Rough figures, taken from calculations and perturbed at random

[approximate HSE06] 4H-SiC (P63mc), Al replacing a Si atom next to Be at a Si site: pair binding energy at total charge -3 = -1.27 eV
[approximate HSE06] Hf0.5Zr0.5O2 in hafnia's polar orthorhombic form, with Hf and Zr in alternate (001) planes, Sr on Hf's site next to Ti on Hf's site: binding energy (positive if they attract) (Sr_Hf(-2) + Ti_Hf(-2) → Sr_Hf–Ti_Hf(-4)) = -0.43 eV
[approximate HSE06] α-quartz SiO2, Hf-on-Si substitution next to P at a site normally held by Si (remark: Hf_Si–P_Si(-1) has rearranged away from the named sites; the host may rearrange around Hf_Si–P_Si(-1)): pair binding energy (Hf_Si(0) + P_Si(-1) → Hf_Si–P_Si(-1)) = 1.78 eV
[approximate HSE06] baddeleyite (ZrO2), vacancy on the O site beside Ga substituting for Zr: binding energy, neutral complex from neutral partners = 4.04 eV
[approximate HSE06] β-Ga2O3, substitutional Mg on the Ga site with a vacancy on the O sublattice as its nearest neighbour: Fermi-level-dependent binding energy at mid-gap = 0.63 eV
[approximate HSE06] h-BN (P63/mmc), nearest-neighbour configuration of a vacant B site and a single N atom replacing B (remark: N_B–v_B(+3) can rearrange into a lower defect; a lower state of N_B–v_B(+3) may be missing; N_B–v_B(+3) may not be converged; N_B(+2) may not be converged; v_B can rearrange into a lower defect): binding energy when E_F lies at the valence band's top = 3.88 eV
[approximate HSE06] wurtzite GaN, Mg_Ga-S_N pair: E_B (neutral) = 3.77 eV
[approximate HSE06] zinc-blende GaAs, Zn_Ga-Li_i pair: E_B (neutral) = 1.63 eV
[approximate HSE06] silicon, P substituting for Si and S occupying one Si site side by side: energy gain upon P_Si(+1) + S_Si(0) → P_Si–S_Si(+1) = 1.39 eV
[approximate HSE06] diamond-cubic Ge (Fd-3m), B on Ge's site next to interstitial F: binding energy associated with B_Ge(-1) + F_i(-1) → B_Ge–F_i(-2) = -0.14 eV
[approximate HSE06] rutile SnO2, Al on Sn's site next to Ga on Sn's site: binding energy associated with Al_Sn(-1) + Ga_Sn(-1) → Al_Sn–Ga_Sn(-2) = -0.53 eV
[approximate HSE06] α-Al2O3, N on O's site next to a vacancy of Al (remark: N_O–v_Al can rearrange into a lower defect; v_Al can rearrange into a lower defect): energy lowering upon pairing, N_O(0) + v_Al(-1) → N_O–v_Al(-1) = 2.8 eV
[approximate HSE06] monoclinic HfO2, Zr_Hf substitutional defect as a nearest neighbour of a single Ta atom replacing Hf: Fermi-level-dependent binding energy at mid-gap = 0.23 eV
[approximate HSE06] bixbyite Y2O3, O atom at an interstitial site beside a Hf atom occupying an Y site: reaction energy gain for Hf_Y(+1) + O_i(+1) → Hf_Y–O_i(+2) = -0.56 eV
[approximate HSE06] cubic BAs (F-43m), Si_As-Si_As complex: energy released by the reaction Si_As(-1) + Si_As(-1) → Si_As–Si_As(-2) = -0.63 eV
[approximate HSE06] bixbyite In2O3, Zr on the In site beside N substituting for O: charge-conserving binding energy for N_O(-1) + Zr_In(+1) → N_O–Zr_In(0) = 0.9 eV
[approximate HSE06] zinc-blende CdTe, In on Cd's site next to In on Cd's site: E_B (neutral) = -0.14 eV
[approximate HSE06] 2H-MoS2 (P63/mmc), F on S's site next to Re on Mo's site (remark: the donor level of Re_Mo is probably too deep): binding energy (positive if they attract) (between neutral defects) = 0.48 eV
[approximate HSE06] crystalline InGaZnO4, with Ga and Zn ordered in rows, Li on Zn's site next to Sn on Ga's site: fixed-charge binding energy (q = +2) = -0.74 eV
[approximate HSE06] α-SnO, In_Sn-K_Sn pair: energy lowering upon pairing, In_Sn(-1) + K_Sn(-1) + 2 h⁺ → In_Sn–K_Sn(0) = 0.17 eV
[approximate HSE06] wurtzite ZnO, Cu on the Zn site paired with S replacing an O atom (remark: Cu_Zn–S_O can rearrange into a lower defect): binding energy (positive if they attract) (between neutral defects) = -0.07 eV
[approximate HSE06] wurtzite AlN, N vacancy beside S at a N site (remark: S_N–v_N(+4) may not be converged): complex binding energy, S_N(+1) + v_N(+3) → S_N–v_N(+4) = -1.1 eV
[approximate HSE06] CuAu-type InGaAs2, single Be atom replacing Ga adjacent to Be at a site normally held by Ga, an ordered alloy (remark: Be_Ga–Be_Ga(-2) can rearrange into a lower defect): binding energy (positive if they attract) (between neutral defects) = -0.27 eV
[approximate HSE06] MgO (Fm-3m), first-neighbour pair formed by a single N atom replacing O and Na substituting for Mg: binding energy for N_O(0) + Na_Mg(-1) → N_O–Na_Mg(-1) = 0.13 eV
[approximate HSE06] HfSiO4 (I41/amd), nearest-neighbor pair of a vacant oxygen site and fluorine at an oxygen site: binding energy of the +1 complex = 0.6 eV
[approximate HSE06] cuprite (Cu2O), nearest-neighbour pair of N on the O sublattice and H at an interstitial site: binding energy (positive if they attract) (between neutral defects) = 2.18 eV
[approximate HSE06] tetragonal SrTiO3 (I4/mcm), magnesium replacing a titanium atom next to a magnesium atom occupying a titanium site (remark: sensitive to the host's soft mode; the perfect host can distort, which the reference lacks): binding energy (positive if they attract) (Mg_Ti(-2) + Mg_Ti(-2) → Mg_Ti–Mg_Ti(-4)) = -0.59 eV
[approximate HSE06] β-Si3N4, complex of a Ge atom occupying a Si site and P in place of one Si atom (remark: Ge_Si–P_Si(-3) has rearranged away from the named sites; some electrons of Ge_Si–P_Si(-3) may be the host's own): binding energy of the pair in charge state -3 = -0.39 eV
[approximate HSE06] hexagonal La2O3, N on the O site paired with Zr on the La site: pair binding energy at total charge -2 = -0.02 eV
[approximate HSE06] diamond, one S atom in place of a host C atom next to substitutional S on the C site (remark: S_C–S_C(+3) may not be converged): binding energy when E_F lies at the valence band's top = -4.45 eV
[approximate HSE06] sinoite (Si2N2O), P in place of one Si atom next to an extra, interstitial H atom: binding energy, neutral complex from neutral partners = 3.35 eV
[approximate HSE06] zinc-blende GaP, Cd substituting for Ga with the Cd_Ga substitutional defect as its nearest neighbour: charge-neutral pair binding energy = 0.19 eV